## orthorhombic Zn5PtCa2 (space group Cmcm, No. 63)
ML-DFT-r2SCAN results
Drude plasma frequency: 4.08 eV

## tetragonal Ag4AsSe5 (space group I4, No. 79)
ML-DFT-r2SCAN results
Drude plasma frequency: 3.81 eV

## tetragonal Sn3Pt4RuCa2 (space group P-4m2, No. 115)
ML-DFT-r2SCAN results
Drude plasma frequency: 2.98 eV

## La2AgTiSe5 (space group Cmcm)
ML-DFT-r2SCAN results
Drude plasma frequency: 1.01 eV